Estimated by a model fitted to DFT

Calculations on gallium substituting for selenium adjacent to an interstitial carbon atom (Ga(Se)–Cᵢ) in 2H-WSe₂ with surrogate hybrid DFT (HSE06) (remark: shallow levels aren't counted) yield an ε(0/+1) − E_v of 0.6 eV.
With surrogate hybrid DFT (HSE06), we obtain for a substitutional tellurium atom adjacent to an interstitial vanadium atom in diamond cubic Si a binding energy E_b ((Te(Si)–vanadiumᵢ)⁺¹ formed from Te(Si)⁺¹ + vanadiumᵢ⁰, energy released on pairing) of 1.02 eV.